formula  symmetry  system  method  remark  result
Mg$_{2}$Ga$_{2}$S$_{5}$  No. 164  -  ML-r2SCAN+rVV10  -  first moment of the normalized phonon density of states 235 cm⁻¹
Ir$_{5}$Li$_{2}$Au$_{2}$  No. 2  -  ML-DFT (r2SCAN)  -  reflectance at 550 nm 65.9 %
Sr$_{3}$Be$_{2}$C$_{3}$O$_{11}$  No. 8  -  ML-DFT (r2SCAN)  -  Debye temperature from the mean phonon frequency 1051 K
Co$_{2}$(PS$_{4}$)(SH)  No. 58  -  ML-r2SCAN+U shifted to the HSE06 gap  -  c-axis refractive index at 589 nm 2.68
AuSc$_{2}$Ta  No. 123  -  ML-DFT (r2SCAN)  -  reflectance at 633 nm 58.7 %
Fe$_{0.5}$Ti$_{0.26}$B$_{0.24}$ glass  -  -  ML-DFT (r2SCAN)  a learned potential made the glass  mean coordination number 11.9
Mg2MnBe4Zn2Te9  P63/m  -  ML-r2SCAN and r2SCAN+rVV10  -  reflectance in the transparent region below the gap 0.201
TiRu$_{5}$Zn$_{4}$  No. 123  -  ML-DFT (r2SCAN)  -  absorptive part of the interband relative permittivity at 3 eV 18.4
Mn2GaCr3Se8  R-3m  -  ML-r2SCAN shifted to the HSE06 gap  -  photon energy at which the direct absorption coefficient reaches 1 μm⁻¹ 1.50 eV
K$_{3}$PdSe$_{2}$  No. 5  -  ML-r2SCAN+rVV10 shifted to the HSE06 gap  -  ν$_{d}$ 7.6
Mg$_{2}$Si$_{3}$S$_{8}$  No. 4  calculated at 300 K  ML-DFT (r2SCAN)  -  lattice thermal conductivity κ$_{l}$ in the c direction 3.20 W/(m·K)
K$_{6}$CdO$_{4}$  No. 147  -  ML-r2SCAN shifted to the HSE06 gap  -  c-axis refractive index at 589 nm 1.82
Cr3Pt2Al3  P-62m  -  ML-DFT (r2SCAN)  -  average elastic wave velocity v$_{m}$ 3.17 km s⁻¹
Sc$_{12}$Ga$_{3}$Co$_{13}$Si$_{2}$C$_{3}$  No. 4  -  ML-DFT (r2SCAN)  -  ρ$_{0λ}$ along the best axis 31.5 ×10⁻¹⁶ Ω m²
Y$_{7}$Sc$_{3}$Al$_{7}$Co$_{2}$  No. 8  -  ML-DFT (r2SCAN)  -  unscreened Drude ħω_p 1.82 eV
NaMg$_{2}$GaTe$_{4}$  No. 31  -  ML-hybrid DFT (HSE06)  -  magnetization M 0.000 μ_B/atom
C$_{7}$H$_{6}$I$_{2}$O$_{8}$  No. 5  -  ML-r2SCAN+rVV10  -  predicted minimum direct band gap 2.85 eV
SiGeTe$_{3}$  No. 146  -  ML-r2SCAN+rVV10  -  maximum phonon gap 130 cm⁻¹
ScCu$_{4}$Pd  No. 216  -  ML-DFT (r2SCAN)  -  absorptive part of the interband relative permittivity at 1.5 eV 16.1
HfTaV4  F-43m  -  ML-DFT (r2SCAN)  -  maximum local magnetic moment 0.47 Bohr magnetons
Zr$_{2}$NbMn$_{6}$  No. 191  -  ML-DFT (r2SCAN)  -  reflectance at 650 nm 57.0 %
Ca$_{3}$Pd$_{4}$Zn$_{4}$  No. 71  -  ML-DFT (r2SCAN)  -  Debye temperature from the mean phonon frequency 248 K
Zn3Ba  R-3m  -  ML-DFT (r2SCAN)  probably metallic, and in good metals electrons carry most of the heat  minimum lattice thermal conductivity 0.431 W/(m·K)
RbZnAs  No. 194  -  ML-r2SCAN+rVV10 shifted to the HSE06 gap  -  index of refraction at 589 nm 3.04